Properties predicted by machine learning (not simulated directly).

## Rh-Cu compound Rh2Cu11 (space group I-43m, #217), neutral Rh vacancy, Rh-rich limit
ML-DFT-r2SCAN results
E_form: 1.13 eV

## SrCaSi (space group Pnma), N on Si's site
ML-r²SCAN with HSE06 band edges results
remark: further charges may be stable
(0/+1) thermodynamic transition level above the valence band edge: 0.65 eV

## Pa-3 RuSe2(100)/I-42m Zr3GeO8(103) heterointerface
ML-r²SCAN+rVV10 with HSE06 band edges results
valence band offset ΔEv (positive if lower in Zr3GeO8): 1.95 eV

## Ho2ScHfFe6Sb2 (space group P3m1), (10-13) surface
ML-DFT-r2SCAN results
surface formation energy: 1.60 J m⁻²

## monolayer ZrS2/Td-WTe2 interface
ML-r²SCAN+rVV10 results
energy per unit area to separate the interface into unrelaxed slabs: 0.27 J m⁻²

## Ba3Sn2O7 (space group Cmc21), (100) surface, from the bulk band edges
ML-DFT-HSE06 results
ionization potential: 4.81 eV

## VMo3S8 (space group P3m1), (0001) surface
ML-DFT-r2SCAN results
E_vac − EF: 5.81 eV

## Fm-3m PbSe(100) on Fm-3m NdN(100)
ML-r²SCAN+rVV10 results
remark: this method failed a lab check
work per unit area to separate the interface into two free surfaces: 0.76 J m⁻²

## a-Hf0.79Ba0.21Ox
ML-r²SCAN with HSE06's shift results
remark: a learned potential made the glass; this method failed a lab check
predicted Tauc gap: 5.51 eV

## CH3EuO7Te (space group P43)
ML-r²SCAN+rVV10 results
modulus of elasticity in shear: 24.5 GPa

## monolayer TiS3 on Al(110)
ML-r²SCAN+rVV10 results
energy per unit area to separate the interface into unrelaxed slabs: 2.09 J m⁻²

## I4/mcm CuAl2(101)/P2_1/c Pb2O3(10-1) junction
ML-r²SCAN+rVV10 results
remark: this method failed a lab check
work per unit area to separate the interface into two free surfaces: 3.40 J m⁻²

## lanthanum zinc nickel sulfide La2ZnNiS6 (space group P2_1, #4)
ML-r²SCAN+rVV10 results
predicted band-gap energy: 0.39 eV

## Pm-3m KMgF3(100)/I4_1/amd ScVO4(101) junction
ML-r²SCAN+rVV10 results
remark: this method failed a lab check
work per unit area to separate the interface into two free surfaces: 0.98 J m⁻²

## CsK5Mg6F18 (space group C2/m), (100) surface, from the bulk band edges
ML-DFT-HSE06 results
ionization potential: 8.27 eV

## ZrSc2Pa4Ti2Se8S4 (space group Pmma)
ML-DFT-r2SCAN results
bulk modulus B0: 85 GPa

## magnesium silver fluoride MgAg2F4 (space group C2/c, #15)
ML-DFT-r2SCAN results
me*: 0.55 m_e

## Y-Cd-In compound Y6CdIn5 (space group P-3m1, #164), (11-22)-oriented surface
ML-DFT-r2SCAN results
E_vac − EF: 3.47 eV

## R-3c LaAlO3(01-12)/Pnma As2S3(100) junction, lattice match 2
ML-r²SCAN+rVV10 results
remark: this method failed a lab check
work per unit area to separate the interface into two free surfaces: 0.94 J m⁻²

## nickel iridium sulfide NiIr2S4 (space group Fd-3m, #227), neutral Ir vacancy, Ir-rich limit
ML-DFT-r2SCAN results
E_form: 2.23 eV

## Ti-Pt compound TiPt2 (space group Pnma, #62), (013)-oriented surface
an ML model of the study of adsorption in HSE06+D4 (starting from r²SCAN's structures) results
HCOO adsorption energy (HSE06+D4): -2.82 eV

## scandium tungsten oxide Sc2W2O9 (space group P-1, #2), O vacancy
ML-DFT-HSE06 results
remark: further charges may be stable
(0/+1) thermodynamic transition level above the valence band edge: 3.94 eV

## KLiCe2Se4 (space group Cmcm), neutral Se vacancy, Se-rich
ML-r²SCAN+rVV10 results
E_form: 4.53 eV

## NbPtSi on Ga2AsP(110)
ML-r²SCAN with HSE06 band edges results
remark: this method failed a lab check
barrier height ΦBn: 1.07 eV